Machine-learning estimates, not calculations

Calculations on a Mg-on-B substitution next to an interstitial Co atom in hexagonal BN with estimated HSE06 (remark: shallow levels aren't counted) yield a (+1/0) thermodynamic transition level above the valence band edge of 2.41 eV. Calculations on Ge on Al's site next to interstitial Co in alpha-Al2O3 in R-3c with ML-estimated HSE06 (remark: shallow levels aren't counted) yield a (+3/+2) thermodynamic transition level above the valence band edge of 2.73 eV. Calculations on an Al-on-Zn substitution next to a Ga-on-Zn substitution in zinc blende ZnSe with surrogate HSE06 (remark: shallow levels aren't counted) yield a (+2/0) thermodynamic transition level above the valence band edge of 2.05 eV. Calculations on a La-on-W substitution next to a Ti-on-W substitution in 2H-WSe2 with ML-estimated HSE06 (remark: shallow levels aren't counted) yield a (0/-1) thermodynamic transition level above the valence band edge of 0.31 eV. With surrogate HSE06, we obtain for a native Cd interstitial next to an interstitial Cr atom in zinc blende CdTe in F-43m (remark: shallow levels aren't counted) a (+3/+2) thermodynamic transition level above the valence band edge of 0.2 eV. With surrogate HSE06, we obtain for a F-on-C substitution next to a S-on-C substitution in 4H-SiC (remark: shallow levels aren't counted) a (+1/0) thermodynamic transition level above the valence band edge of 2.76 eV. Calculations on Sc on Al's site next to interstitial O in wurtzite AlN in P63mc with ML-HSE06 (remark: shallow levels aren't counted) yield a (0/-2) thermodynamic transition level above the valence band edge of 2.99 eV. With ML-estimated HSE06, we obtain for Zn on Si's site next to interstitial Mn in diamond cubic Si in Fd-3m (remark: shallow levels aren't counted) a (+1/0) thermodynamic transition level above the valence band edge of 0.43 eV. With ML-estimated HSE06, we obtain for an interstitial Cr atom next to an interstitial K atom in beta-Si3N4 (remark: shallow levels aren't counted) a (+1/0) thermodynamic transition level above the valence band edge of 4.21 eV. With ML-predicted HSE06, we obtain for a P-on-Si substitution next to an interstitial H atom in α-quartz SiO2 in P3221 (remark: shallow levels aren't counted) a (0/-2) thermodynamic transition level above the valence band edge of 7.21 eV. With ML-predicted HSE06, we obtain for C on Hf's site next to S on O's site in monoclinic HfO2 in P21/c (remark: shallow levels aren't counted) a (0/-2) thermodynamic transition level above the valence band edge of 4.38 eV. With estimated HSE06, we obtain for a Ge-on-Zr substitution next to a N-on-O substitution in O4 Si1 Zr1 in I41/amd (remark: shallow levels aren't counted) a (+1/0) thermodynamic transition level above the valence band edge of 1.78 eV. With estimated HSE06, we obtain for a B-on-Ge substitution next to an interstitial Mn atom in zinc blende SiGe (an ordered alloy) (remark: shallow levels aren't counted) a (+1/0) thermodynamic transition level above the valence band edge of 0.54 eV. Calculations on interstitial H next to interstitial Mn in wurtzite ZnO in P63mc with ML-predicted HSE06 (remark: shallow levels aren't counted) yield a (+2/+1) thermodynamic transition level above the valence band edge of 1.62 eV. With ML-HSE06, we obtain for a Lu-on-La substitution next to an interstitial Cu atom in rhombohedral LaAlO3 (remark: shallow levels aren't counted) a (+2/+1) thermodynamic transition level above the valence band edge of 2.33 eV. Calculations on a missing In atom next to an interstitial Be atom in bixbyite In2O3 with estimated HSE06 (remark: shallow levels aren't counted) yield a (+2/0) thermodynamic transition level above the valence band edge of 1.13 eV. With surrogate HSE06, we obtain for a missing O atom next to an interstitial C atom in rutile SnO2 (remark: shallow levels aren't counted) a (+2/+1) thermodynamic transition level above the valence band edge of 2.45 eV. Calculations on antisite O on the N sublattice next to an interstitial Cu atom in sinoite (Si2N2O) with surrogate HSE06 (remark: shallow levels aren't counted) yield a (0/-2) thermodynamic transition level above the valence band edge of 5.3 eV. Calculations on a Hf-on-Ga substitution next to an interstitial F atom in wurtzite GaN in P63mc with ML-HSE06 (remark: shallow levels aren't counted) yield a (+2/+1) thermodynamic transition level above the valence band edge of 0.21 eV. Calculations on a Re-on-Zr substitution next to an interstitial Fe atom in Hf1 O4 Zr1 in Pc (an ordered alloy) with estimated HSE06 (remark: shallow levels aren't counted) yield a (+1/0) thermodynamic transition level above the valence band edge of 3.72 eV. With ML-predicted HSE06, we obtain for a Fe-on-In substitution next to a S-on-O substitution in Ga1 In1 O4 Zn1 in P2/m (an ordered alloy) (remark: shallow levels aren't counted) a (+4/+2) thermodynamic transition level above the valence band edge of 0.64 eV. Calculations on Sn on Si's site next to a vacancy of Hf in HfSiO4 in I41/amd with surrogate HSE06 (remark: shallow levels aren't counted) yield a (-2/-4) thermodynamic transition level above the valence band edge of 2.32 eV. Calculations on substitutional S next to an interstitial Fe atom in diamond (C) with ML-predicted HSE06 (remark: shallow levels aren't counted) yield a (-1/-2) thermodynamic transition level above the valence band edge of 5.24 eV. With ML-estimated HSE06, we obtain for a N-on-O substitution next to a S-on-O substitution in hexagonal La2O3 in P-3m1 (remark: shallow levels aren't counted) a (+1/-1) thermodynamic transition level above the valence band edge of 2.7 eV.